Task: estimate the ML-r2SCAN meta-GGA result for the a-SiO₂/a-HfO₂ interface with Be–Nb oxide interlayer (cation ratio 75:25) (remark: a learned potential made the glass; this method failed a lab check; the HfO2 is largely crystalline).
Answer: threshold shift 0.09 V

Task: estimate the ML-r2SCAN meta-GGA result for the a-SiO₂/a-HfO₂ interface with W–Ag oxide interlayer (cation ratio 75:25) (remark: a learned potential made the glass; this method failed a lab check; the HfO2 is largely crystalline).
Answer: threshold shift -0.52 V

Q: What does ML-r2SCAN meta-GGA give for the a-SiO₂/a-HfO₂ interface with Ta–Dy oxide interlayer (cation ratio 75:25) (remark: a learned potential made the glass; this method failed a lab check; the HfO2 is largely crystalline)?
A: The threshold shift is -0.15 V.

Q: What does ML-r2SCAN meta-GGA give for amorphous SiO2/HfO2 with an oxide layer of Nd, at 3.6×10¹⁴ cations/cm² (remark: a learned potential made the glass; this method failed a lab check; the HfO2 is largely crystalline)?
A: The threshold shift is -0.57 V.